Values estimated by a neural network.

When ZnCo2Ga2 (P4/m) is calculated with ML-DFT-r2SCAN, the bulk modulus K is 135 GPa. We ran ML-r2SCAN+rVV10 on amorphous Mg31Ga27Sn23As19 oxide (remark: a learned potential made the glass) and found that its volumetric mass density is 5.0 g cm⁻³. When WMnCu2 (P4/mmm) is calculated with ML-DFT-r2SCAN, the ωp is 4.4 eV. We ran ML-DFT-r2SCAN on the Sr4Ti3VN8(100) surface (P4mm) and found that its electron work function is 2.6 eV. When bilayer GeS3 is calculated with ML-r2SCAN+rVV10 (remark: this method failed a lab check), the energy per unit area required to separate the layers is 0.25 J/m^2. When Hf3Ag4Te2P2O19 (P-4n2) is calculated with ML-DFT-r2SCAN, the ΔHf is -2.0 eV/atom. When the NiAl (110)–La2SiO5 (100) interface is calculated with ML-r2SCAN+rVV10 with HSE06 band edges, the barrier height ΦBn is 2.4 eV. When GdBeO3 (P6_3/mmc) is calculated with ML-GW (G₀W₀@r2SCAN), the predicted Eg is 3.6 eV.